Throughout this document, values are a machine-learned model's estimates of what the named functional would produce, not calculations or measurements. Some random noise has been added.

Property: interfacial segregation energy (energy at the preferred interface site, taking the semiconductor interior as zero); system: a single Cl interstitial located at the Ge (001)/Sr boundary (remark: an idealized interface); ML-r2SCAN value: -5.85 eV.
In this work, the binding energy of the added interstitial for Ge containing a single Mn interstitial attached to a single Sn3V defect (remark: all defects neutral) at the ML-HSE06 level is 2.0 eV.
Modelling a vacant site bordered by four As in substitutional positions in diamond-cubic germanium (Fd-3m) with an interstitial Pd atom attached with ML-HSE06, one finds that the trapping energy (energy released when the neutral cluster binds one more neutral interstitial) is about 2.2 eV.
For a single Ru interstitial at the Rh2Si (Co2Si type)/Si (111) interface (remark: an idealized interface), ML-r2SCAN gives the dopant segregation energy as -2.2 eV.
